compound & space group & system & functional & remark & result \\
\hline
tetragonal Sn (101)/orthorhombic MgB₇ (001) interface & - & - & ML-r2SCAN+rVV10 with HSE06 band edges & this method failed a lab check & Schottky barrier to the conduction band 0.8 eV \\
Ni(001) on Ca-ended CaTiO3(010) (orthorhombic perovskite structure) & - & - & ML-r2SCAN+rVV10 & this method failed a lab check & ideal work of separation (W_sep) 1.4 J m⁻² \\
amorphous Zn64Al16In11Sn9 oxide & - & - & ML-r²SCAN & a learned potential made the glass & static dielectric constant ε0 13 \\
(10-10) Ir₉Zn₃B₅ surface & P-62m & - & an ML model of the study of adsorption in HSE06 (starting from r2SCAN's structures) & - & energy of adsorption of CO from the Heyd–Scuseria–Ernzerhof (HSE06) functional -2.4 eV \\
amorphous Bi₂₄.₂Sc₁₇.₅O₄₉.₅N₈.₇ & - & - & ML-r2SCAN+rVV10 & a learned potential made the glass & elastic modulus 71 GPa \\
amorphous Ta-Nb-La-O (cation ratio Ta:Nb:La = 55:30:15) & - & - & ML-r2SCAN with HSE06's shift & a learned potential made the glass; this method failed a lab check & estimated optical band gap (Tauc) 4.5 eV \\
(100) ordered Ba₀.₅Sr₀.₅H₂ surface & Cmcm & from the bulk band edges & ML-r²SCAN & - & E_vac − E_VBM 4.0 eV \\
ZrSi on amorphous HfSiO4 & - & - & ML-r²SCAN & a learned potential made the glass & W_sep (unrelaxed) 1.6 J m⁻² \\
single-layer MoS₂ on a Cu₃Au (111) electrode & - & - & ML-r2SCAN+rVV10 & - & Wad (unrelaxed) 0.8 J m⁻² \\
amorphous Si-La-O (cation ratio Si:La = 52:48) & - & - & ML-r²SCAN & a learned potential made the glass & static dielectric constant ε0 14 \\
(010) MnV₂Se₅ surface & Cmcm & - & ML-r2SCAN+rVV10 & - & WF 5.6 eV \\
GeNF & Cmc2₁ & - & ML-r2SCAN and r2SCAN+rVV10 & - & electronic contribution to the dielectric constant 3.2 \\
ThAgAsO & P4/nmm & - & ML-HSE06 & - & electronic contribution to the dielectric constant 12 \\
KTaO₃/Ca₀.₅Sr₀.₅TiO₃ heterojunction, strained to GdScO₃ (001) & - & - & an ML model of a dielectric-dependent hybrid + spin-orbit coupling & this method failed a lab check & conduction band step from KTaO₃ to Sr₀.₅Ca₀.₅TiO₃ 0.1 eV \\
BaZn₂(AsO₄)₂ & P2₁/c & substitutional Y impurity at the Ba site (Y_Ba), in the growth that favours it most & ML-r2SCAN with HSE06 band edges & further charges may be stable & defect formation energy at mid-gap 1.1 eV \\
Na₂CeAg₂S₄ & C2/m & migration of the Na interstitial, ion charge: 1, path: the easiest & ML-r2SCAN on a learned potential's paths & - & migration energy barrier 0.2 eV \\
Zn₂Te₃Br₃ & C2 & - & ML-r2SCANh & - & total (electronic + ionic) dielectric constant 9 \\
Zr₇Co₂Pt₂ & Imm2 & - & ML-r²SCAN & - & formation energy from the elements -0.5 eV/atom \\
Fm-3m ErSb(100) on Pnnm PtO2(100) & - & - & ML-r2SCAN+rVV10 with HSE06 band edges & this method failed a lab check; 4f levels left out & Schottky barrier to the conduction band 0.9 eV \\
cubic Al (100)/cubic PbS (110) interface & - & - & ML-r2SCAN+rVV10 with HSE06 band edges & this method failed a lab check & Schottky barrier to the conduction band -0.3 eV \\
KMo₂(PO₄)₃ & C2 & - & ML-HSE06 & without LO-TO splitting & highest phonon wavenumber at q = 0 (without LO–TO splitting) 1232 cm⁻¹ \\
single-layer MoSe₂ on a Bi (01-12) electrode & - & - & ML-r2SCAN+rVV10 & - & Wad (unrelaxed) 0.4 J m⁻² \\
(118) Ta₃Mn₃Co₆Ni₄Ge surface & I4/mmm & - & ML-r²SCAN & - & H adsorption energy (r2SCAN) -0.9 eV \\
(221) Au₃PSe₄ surface & P-43m & - & an ML model of the study of adsorption in HSE06+D4 (starting from r2SCAN+rVV10's structures) & - & energy of adsorption of hydrogen from D4-corrected HSE06 -0.5 eV \\
Mg₅TiZn₆ & Cmmm & - & ML-r²SCAN & - & formation energy from the elements -0.1 eV/atom \\
Rb₂Cd₃Br₈ & C2/m & - & ML-r2SCAN+rVV10 & - & electron effective mass 0.4 m_0 \\
cubic TiRu (100)/tetragonal K₂PtCl₄ (001) stack & - & - & ML-r2SCAN+rVV10 & this method failed a lab check & separation work 1.3 J m⁻² \\
(11-3) NaLa₂WO₆ surface & P2₁/c & from the bulk band edges & ML-HSE06 & - & E_vac − E_VBM 3.7 eV \\
RbSiH & P222 & - & ML-r2SCAN+rVV10 & - & hole mass 1.3 m_0 \\
cubic TaC (100)/hexagonal NbSe₂ (0001) stack & - & - & ML-r2SCAN+rVV10 & this method failed a lab check & separation work 1.2 J m⁻² \\
SbTi on amorphous HfO2 & - & - & ML-r²SCAN & a learned potential made the glass & W_sep (unrelaxed) 1.4 J m⁻² \\
C₁₁H₁₆O₅ & P-1 & vacant C site (Vac_C), in the growth that favours it most & ML-r2SCAN+rVV10 with HSE06 band edges & further charges may be stable & defect formation energy at mid-gap 0.5 eV \\